# Machine-learning estimates for materials that may not exist (not calculations)

intermetallic Cu₄Au₃Al (Pmna, #53); ML-r2SCAN; 700–1350 nm absorption cross section per volume of a sphere in water in the small-particle limit: 1.89 μm²/μm³
hafnium tantalum oxide Hf₃Ta₂O₇ (C2, #5); ML-r2SCAN+U; effective hole mass along the crystallographic c axis: 1.15 m0
Li2LaAl3Co10Ge (P4/nmm); ML-r2SCAN; imaginary part of the interband dielectric function at 1.5 eV: 25.4
diphosphorus trioxide (P4₂/n, #86); ML-r2SCAN+rVV10; energy difference between the first and second conduction bands: 0.03 eV
Ba₂₂Fe₃SiOs (P-31m, #162); ML-r2SCAN; density: 3.86 g/cm^3
Th₈GeAsIr₂ (C2/c, #15); ML-r2SCAN; 400–700 nm absorption cross section per volume of a sphere in water in the small-particle limit: 16.7 μm²/μm³
Ni3Pd2Ga2 (I4/mcm); ML-r2SCAN; reflectance R(λ_dip): 47.8 %
Ni₂TeSe₆ (C2/m, #12); ML-HSE06; estimated energy gap including spin-orbit interaction: 0.02 eV
TlInSe₂(100) [I4/mcm] grown on CdS(111)A [F-43m]; ML-r2SCAN+rVV10; interface dipole barrier: 0.22 eV
CaAgAs₃O₉ (P-1, #2); ML-r2SCAN; C44: 26.3 GPa
tin yttrium sulfide Sn₅Y₃S₈ (R-3m, #166); ML-r2SCAN+rVV10 (remark: probably metallic, and in good metals electrons carry most of the heat); κ_min: 0.581 W m-1 K-1
calcium rhodium arsenide CaRh₂As₂ (P4/nmm, #129); ML-r2SCAN; frequency of the highest phonon mode: 278 1/cm